Compound; Space group; System; Method; Remark; Result
BaIn₄As₄Au₂Se₂S₄; P-1; (101) face; ML-r2SCAN meta-GGA; -; valence band maximum below the vacuum level 5.09 eV
TiB on top of InGaP₂(110); -; -; ML-r²SCAN with HSE06 band edges; this method failed a lab check; Schottky barrier to the conduction band 0.77 eV
U₃Ir₃Si₃P₂Se; Cmcm; -; ML-r2SCAN meta-GGA; -; shear modulus 69 GPa
largely disordered SiGa on a HfO₂ substrate; -; -; ML-r2SCAN meta-GGA; "a learned potential made the glass; this method failed a lab check"; WF_eff 3.75 eV